Estimates, from a fitted model

Columns: ML-estimated elastic constant C11 [GPa]; ML-estimated temperature of fusion [K]
AgIrNi = 280 1471
Cr2SO6 = 220 1553
Ag0.97Au0.03 = 128 1194
HoB6 = 463 2683
Hf0.72La0.28O1.909 = 303 2630
RbTl6Fe2BrCl10 = 33.1 696
AlMo3Pd3 = 323 1617
ordered Cs0.5Li0.5Cl = 35.1 776
KLiSeO4 = 50 902
PtCO3 (R-3c) = 166 986
Cu0.17Mo0.83 = 388 2007
Mo5Si0.93B2.07 = 486 2527
Cs6LiHg3I12Cl = 18.2 649
Zr(MoS4)2 = 59 1066
CeCuSiPb3 = 99 1008
InF2 = 62 774